- Sr2In2Sn in R32: ML-DFT (r2SCAN) rigidity modulus 18.8 GPa
- CuHfZr3Ta3O16 in P1: ML-DFT (r2SCAN) rigidity modulus 80 GPa
- MnFe2CoNi9Rh5 in Immm: ML-DFT (r2SCAN) rigidity modulus 97 GPa
- FeTi2VO8 in P2/c: ML-r2SCAN+rVV10 rigidity modulus 85 GPa
- Hf2RuSi2 in C2/m: ML-DFT (r2SCAN) rigidity modulus 98 GPa
- ScHf2Pd9 in P-3m1: ML-DFT (r2SCAN) rigidity modulus 82 GPa
- Ti3Hg2B4 in C2/m: ML-DFT (r2SCAN) rigidity modulus 88 GPa
- Ba2TaSb3 in Cmcm: ML-r2SCAN+rVV10 rigidity modulus 20.2 GPa
- Nb6CoSn2 in P-62m: ML-DFT (r2SCAN) rigidity modulus 69 GPa
- Sc4PtGa3 in Im-3m: ML-DFT (r2SCAN) rigidity modulus 41.1 GPa
- Mg4Cr2Cd3Si3S16 in P63mc: ML-r2SCAN+rVV10 rigidity modulus 25.5 GPa
- K2BeI4 in Cm: ML-r2SCAN+rVV10 rigidity modulus 5.2 GPa